- amorphous SiO2/HfO2 gate stack with 75% Gd–25% Bi oxide dipole layer: ML-DFT-r2SCAN (remark: a learned potential made the glass; this method failed a lab check; the HfO2 is largely crystalline) Vth shift -0.570 V
- crystalline MoTaN2/amorphous ZrO2, interfacial oxygen 2 nm⁻²: ML-DFT-r2SCAN (remark: a learned potential made the glass; this method failed a lab check) effective work function of the metal on the dielectric 3.98 eV
- LiNi6Si6 [P6/mmm], (10-11) surface: ML-DFT-r2SCAN specific surface energy 1.55 J/m²
- Li2S(110)/Gd2BiO2(001): ML-r2SCAN+rVV10 (remark: this method failed a lab check) work of separation 1.31 J/m²
- cubic Zn3N2 (zinc nitride) [Ia-3], zinc vacancy (V_Zn) diffusion, ion charge: 2, path: the easiest: ML-r2SCAN on a learned potential's paths diffusion barrier 0.76 eV
- orthorhombic Sr2FeCo3Si3N2 [Pmm2], (110)-oriented surface: ML-DFT-r2SCAN E_vac − EF 3.24 eV
- CrMo5 [Cmmm], (010) surface: ML-DFT-r2SCAN E_vac − EF 4.58 eV
- non-crystalline SiZrON (21.6 at.% Si, 15.6 at.% Zr, 39.6 at.% O and 23.2 at.% N): ML-r2SCAN with HSE06's shift (remark: a learned potential made the glass; this method failed a lab check) estimated Tauc gap energy ET 3.80 eV
- non-crystalline boron zinc oxide (Zn/(B+Zn) = 0.35): ML-r2SCAN+rVV10 (remark: a learned potential made the glass) formation energy per atom -2.24 eV atom⁻¹
- rhombohedral Tb4CdSi6Te9S3 [R3m], (10-11)-oriented surface: ML-BEEF-vdW, on RPBE's structures BEEF-vdW hydrogen adsorption energy E_ads -0.15 eV
- orthorhombic GaAg4Bi10SbSe20 [Amm2], (001)-oriented surface, from the bulk band edges: ML-r2SCAN+rVV10 ionisation energy 5.31 eV
- Tl(0001) coating on YTaO4(010): ML-r2SCAN+rVV10 with HSE06 band edges Schottky barrier to the conduction band 0.89 eV
- monoclinic As2Se2S [C2/m]: ML-DFT-HSE06 estimated VBM–CBM gap 1.14 eV
- orthorhombic ZnSnS3 [Pnma], T = 300 K: ML-r2SCAN+rVV10 isotopically pure lattice thermal conductivity 4.5 W/m·K
- YSb contact on InGaP2(001): ML-DFT-r2SCAN interfacial energy per unit area (γ_int) -0.01 J/m²
- tetragonal LaTaO4 (lanthanum tantalate) [I41/a]: ML-DFT-r2SCAN (remark: without LO-TO splitting) highest-frequency Γ mode without LO–TO splitting 824 cm^-1
- triclinic C28H24Co2N6O12 [P-1]: ML-r2SCAN+rVV10 K0 24.3 GPa
- rhombohedral Zn2Ga6Al3 [R-3m]: ML-DFT-r2SCAN K0 71 GPa
- tetragonal YCu3Ge [I4mm]: ML-DFT-r2SCAN E_form -0.36 eV atom⁻¹
- tetragonal MgInGaTe4 [I-4], (110)-oriented surface, from the bulk band edges: ML-r2SCAN+rVV10 ionisation energy 5.71 eV
- ScPt2Ga [I4/mmm]: ML-r2SCAN, from the Fermi surface direction-averaged plasma frequency 3.41 eV
- BaSiO3(001)/AlNbO4(20-1) heterojunction: ML-r2SCAN+rVV10 with HSE06 band edges VBO (BaSiO3 relative to AlNbO4) -0.57 eV
- single-layer ZrSe2 contacted by Cu(111): ML-r2SCAN+rVV10 with HSE06 band edges (remark: this method failed a lab check) Schottky barrier to the conduction band 0.22 eV
- non-crystalline Nb-Ta-O (cation ratio Nb:Ta = 85:15): ML-r2SCAN+rVV10 (remark: a learned potential made the glass) formation energy per atom -2.87 eV atom⁻¹